Machine-learning estimates, not calculations

Fm-3m Na2S(111) on R-3m RbDyO2(0001)
functional: ML-estimated r²SCAN+rVV10
interfacial work of separation: 0.37 J/m2

CoPt(001) [P4/mmm] covered by Hf3Al3C5(0001) [P63/mmc]
functional: ML-estimated r²SCAN+rVV10
interfacial work of separation: 3.65 J/m2

P4/nmm CuMnAs(001) on P-3m1 SrMg2N2(0001)
functional: ML-estimated r²SCAN+rVV10
remark: this method failed a lab check: work of separation
interfacial work of separation: 1.56 J/m2

MoS2(0001) [R3m] covered by RbSmO2(10-14) [R-3m]
functional: ML-estimated r²SCAN+rVV10
interfacial work of separation: 0.58 J/m2

Rb2HgO2(101) [I4/mmm] covered by MoO2(100) [P42/mnm]
functional: ML-estimated r²SCAN+rVV10
remark: this method failed a lab check: work of separation
interfacial work of separation: 0.37 J/m2

Hf(0001) on TaC(001) (rock salt structure)
functional: ML-estimated r²SCAN+rVV10
remark: this method has passed no lab check, and failed one on pairs that react
interfacial work of separation: 3.57 J/m2

R-3m CdCN2(01-12) on R3m Sb2TeSe2(0001)
functional: ML-estimated r²SCAN+rVV10
interfacial work of separation: 0.37 J/m2

Co(0001) [P63/mmc] covered by NdCd(111) [Pm-3m]
functional: ML-estimated r²SCAN+rVV10
interfacial work of separation: 2.92 J/m2

Pd2Ge(10-10) [P-62m] covered by Ba3SnO(100) [Pm-3m]
functional: ML-estimated r²SCAN+rVV10
interfacial work of separation: 1.95 J/m2

HfSiO4(101) [I41/amd] covered by Hf2Ge(211) [I4/mcm]
functional: ML-estimated r²SCAN+rVV10
remark: this method failed a lab check: work of separation
interfacial work of separation: 1.74 J/m2

ZrO2(111) (baddeleyite structure)/Ca(111) interface
functional: ML-estimated r²SCAN+rVV10
remark: this method failed a lab check: a work of adhesion's change between two substrates
interfacial work of separation: 1.44 J/m2

NbSe2(0001) [P63/mmc] covered by ZrTe(10-11) [P-6m2]
functional: ML-estimated r²SCAN+rVV10
interfacial work of separation: 1.74 J/m2

Ni(001) on ZrO2(001) (tetragonal zirconia structure)
functional: ML-estimated r²SCAN+rVV10
remark: this method failed a lab check: a work of adhesion's change between two substrates
interfacial work of separation: 1.71 J/m2

Ti(10-11) [P63/mmc] covered by Cr2AlC(0001) [P63/mmc]
functional: ML-estimated r²SCAN+rVV10
interfacial work of separation: 5.13 J/m2

Li3PO4(010) (lithiophosphate structure)/Nb(110) interface
functional: ML-estimated r²SCAN+rVV10
remark: this method failed a lab check: a work of adhesion's change between two substrates
interfacial work of separation: 0.74 J/m2

C2/m TaAs2(20-1) on Cccm SrGa2Te4(110)
functional: ML-estimated r²SCAN+rVV10
remark: this method failed a lab check: work of separation
interfacial work of separation: 0.78 J/m2

InSe(0001) [R3m] covered by NbSe3(001) [P21/m]
functional: ML-estimated r²SCAN+rVV10
remark: this method failed a lab check: work of separation
interfacial work of separation: 0.26 J/m2

B-terminated MgB2(0001) (aluminium diboride structure)/Al3Sc(111) interface
functional: ML-estimated r²SCAN+rVV10
remark: this method has passed no lab check, and failed one on pairs that react
interfacial work of separation: 4.12 J/m2

Al(111) [Fm-3m] covered by AlB2(10-11) [P6/mmm]
functional: ML-estimated r²SCAN+rVV10
interfacial work of separation: 1.81 J/m2

CuRhO2(10-14) [R-3m] covered by Mo2B(101) [I4/mcm]
functional: ML-estimated r²SCAN+rVV10
remark: this method failed a lab check: work of separation
interfacial work of separation: 3.57 J/m2

Zr(0001) on YAlO3(001) (orthorhombic perovskite structure)
functional: ML-estimated r²SCAN+rVV10
remark: this method failed a lab check: a work of adhesion's change between two substrates
interfacial work of separation: 2.37 J/m2

Ti(0001) [P63/mmc] covered by Pt3Ge2(100) [Pnma]
functional: ML-estimated r²SCAN+rVV10
interfacial work of separation: 4.57 J/m2

Pm-3m YbPd(111) on Fm-3m Cu(111)
functional: ML-estimated r²SCAN+rVV10
interfacial work of separation: 2.77 J/m2

ZrO2(111) [Fm-3m] covered by WSe2(0001) [P63/mmc]
functional: ML-estimated r²SCAN+rVV10
interfacial work of separation: 0.36 J/m2

PtP2(100) [Pa-3] covered by ZnAl2O4(100) [Fd-3m]
functional: ML-estimated r²SCAN+rVV10
interfacial work of separation: 2.14 J/m2

TiSi(110) [Pnma] covered by Ni3P(110) [I-4]
functional: ML-estimated r²SCAN+rVV10
interfacial work of separation: 2.98 J/m2

NbO(100) [Pm-3m] covered by RuB2(001) [Pmmn]
functional: ML-estimated r²SCAN+rVV10
interfacial work of separation: 4.43 J/m2

P-62m TaN(11-20) on Pm-3m MgPd(100)
functional: ML-estimated r²SCAN+rVV10
interfacial work of separation: 2.61 J/m2

Nb3Pt(100) [Pm-3n] covered by YB12(100) [Fm-3m]
functional: ML-estimated r²SCAN+rVV10
interfacial work of separation: 5.76 J/m2

P4/mmm TiAlN2(001) [rock salt (100)] on C2/m NbAs2(20-1)
functional: ML-estimated r²SCAN+rVV10
interfacial work of separation: 1.89 J/m2

AuSn4(010) [Ccce] covered by TaMoN(001) [P4/nmm]
functional: ML-estimated r²SCAN+rVV10
interfacial work of separation: 1.05 J/m2

TaN(100) [Fm-3m] covered by ZrSi(010) [Cmcm]
functional: ML-estimated r²SCAN+rVV10
interfacial work of separation: 2.38 J/m2